Estimates for ideal, clean interfaces

- F-43m ZnS(100) on P21/m ZrSe3(101): surrogate r2SCAN+rVV10 work of separation per unit area 0.59 J/m^2
- film of orthorhombic TiB(001) on tetragonal Ti₅Si₄(101): surrogate r2SCAN+rVV10 work of separation per unit area 4.53 J/m^2
- film of orthorhombic WTe₂(001) on hexagonal Ba₄Ta₂O₉(0001): surrogate r2SCAN+rVV10 (remark: this method failed a lab check: work of separation) work of separation per unit area 0.35 J/m^2
- Fm-3m CaSe(100) on Pm-3m Mg3NF3(100): surrogate r2SCAN+rVV10 work of separation per unit area 0.96 J/m^2
- film of hexagonal YGa₂(112̄0) on tetragonal Pt₂Si(101): surrogate r2SCAN+rVV10 work of separation per unit area 3.04 J/m^2
- film of SiC(110) (F4̄3m) on cubic TaRuSb(110): surrogate r2SCAN+rVV10 work of separation per unit area 3.29 J/m^2
- Sc(0001) coating on Mo₂B(101) (CuAl2 type): surrogate r2SCAN+rVV10 (remark: this method has passed no lab check, and failed one on pairs that react) interface separation energy 4.15 J/m^2
- film of cubic TaC(100) on cubic TmIn₃(110): surrogate r2SCAN+rVV10 work of separation per unit area 1.73 J/m^2
- Pm-3m TbMg(100) on Im-3m Nb(100): surrogate r2SCAN+rVV10 work of separation per unit area 2.92 J/m^2
- film of orthorhombic NiGe(001) on hexagonal Ta₂AlC(0001): surrogate r2SCAN+rVV10 work of separation per unit area 4.01 J/m^2
- film of hexagonal LaZn₅(112̄1) on cubic SrS(100): surrogate r2SCAN+rVV10 (remark: this method failed a lab check: work of separation) work of separation per unit area 0.68 J/m^2
- film of tetragonal W₂B(101) on cubic Ir(110): surrogate r2SCAN+rVV10 work of separation per unit area 7.25 J/m^2